Estimated by a model fitted to DFT

BeO, +1 state of O-site As with an adjacent O vacancy, wurtzite
functional: ML-estimated r2SCAN
rate-limiting migration barrier: 3.39 eV

ZnO (P63mc), vacancy-mediated Si_Zn (V_Zn partner) in the -2 charge state, wurtzite
functional: ML-predicted HSE06
migration barrier: 2.18 eV

3C-SiC, Nb_C–V_C pair with charge +2
functional: surrogate r2SCAN
diffusion barrier: 6.26 eV

Al2O3, As_O–V_O pair with charge -1, corundum
functional: surrogate r2SCAN
diffusion barrier: 4.67 eV

ZnTe (F-43m), interstitial zirconium diffusion, zinc-blende, charge +1
functional: ML-predicted HSE06
migration barrier: 1.68 eV

ZrO2 (P42/nmc), Ge migration by the interstitial mechanism, tetragonal, charge +2
functional: ML-predicted HSE06
kinetic barrier to long-range diffusion: 1.84 eV

GaAs (F-43m), Ta migration by the interstitial mechanism, zinc-blende, charge +4
functional: estimated r2SCAN
migration energy: 1.85 eV

HfO2, Pd in interstitial configuration carrying total charge +3, monoclinic
functional: surrogate HSE06
kinetic barrier to long-range diffusion: 3.41 eV